Estimated by a model fitted to DFT

At the ML-estimated HSE06 level, substitutional Fe on the Ga sublattice next to Na on the In site in InGaZnO4 in P2/m (an ordered alloy) (remark: shallow levels aren't counted) shows a 0/-1 charge-state transition energy above the VBM of 0.73 eV. At the estimated HSE06 level, the Ca_In-O_i complex in bixbyite In2O3 in Ia-3 (remark: shallow levels aren't counted) shows a CBM-referenced depth of ε(+2/+1) of 2.42 eV. At the estimated r2SCAN level, the 0 state of P_int in SiC in F-43m (3C) shows a migration barrier of 1.6 eV. At the estimated HSE06 level, the F_i-O_i pair in α-quartz SiO2 (remark: shallow levels aren't counted) shows a transition level above valence band (-1/-3) of 5.3 eV.